All values below are estimates from a machine-learned model of what the named method would give, not calculations or measurements. Some random noise has been added.

Method: ML-estimated r2SCAN+rVV10; property: interfacial work of separation; structure: a film of Al3Sc(111) on molybdenum disilicide-type WSi2(001) with 1.3e15 atoms/cm² of N at the interface (remark: this method has passed no lab check, and failed one on pairs that react); value: 1.9 J/m².
For Sn occupying one Ge site at an interface site in the NbNi3 (relaxed from COD 1522733)/Ge(111) stack (remark: an idealized interface), ML-estimated r2SCAN gives the best-site segregation energy (interface minus semiconductor interior) as -0.4 eV.
The predicted neutral complex binding energy for La at a site normally held by Ge immediately neighbouring S occupying one Ge site in SiGe, ordered as zinc blende (the real alloy is random), using ML-estimated HSE06, is 1.5 eV.
System: a vacancy decorated with one P on adjacent substitutional sites in germanium after capturing H at an interstitial site; functional: ML-estimated HSE06; neutral-interstitial binding energy: 2.2 eV.
